A fitted model's guesses for possibly hypothetical materials

## Y$_2$Pt$_8$B in I2$_1$3
ML-DFT (r2SCAN) results
states at the Fermi level: 0.421 per eV per atom

## Ba$_3$Cu$_4$Co$_4$ in Immm
ML-DFT (r2SCAN) results
states at the Fermi level: 0.410 per eV per atom

## CaRhZn$_4$ in Cmcm
ML-DFT (r2SCAN) results
states at the Fermi level: 0.400 per eV per atom

## Pt$_3$BeN in Pm$\bar{3}$m
ML-DFT (r2SCAN) results
states at the Fermi level: 0.585 per eV per atom

## W2ZrSn in P4/mmm
ML-DFT (r2SCAN) results
states at the Fermi level: 0.537 per eV per atom

## Ag$_3$Zn$_3$Ga$_8$ in C2/m
ML-DFT (r2SCAN) results
states at the Fermi level: 0.299 per eV per atom

## Hf3U3Nb5B2P10 in P-62m
ML-DFT (r2SCAN) results
states at the Fermi level: 0.433 per eV per atom

## Zr$_3$Cu$_4$Al$_2$ in P$\bar{6}$m2
ML-DFT (r2SCAN) results
states at the Fermi level: 0.656 per eV per atom

## Ti$_2$NbRu$_4$ in I4/mmm
ML-DFT (r2SCAN) results
states at the Fermi level: 0.438 per eV per atom

## Sr4Cu7Sb5P2 in P-4m2
ML-DFT (r2SCAN) results
states at the Fermi level: 0.280 per eV per atom

## SrSi2Mn5 in Immm
ML-DFT (r2SCAN) results
states at the Fermi level: 0.435 per eV per atom

## Sr$_4$Y$_5$ in I4/mmm
ML-DFT (r2SCAN) results
states at the Fermi level: 0.84 per eV per atom